Surrogate-model predictions

Formula, System, Theory, Fixed-charge binding energy (q = -3) [eV]
polar orthorhombic HfO2, nearest-neighbour pair of a single N interstitial and one Ba atom in place of a host Hf atom, ML-predicted HSE06, 0.08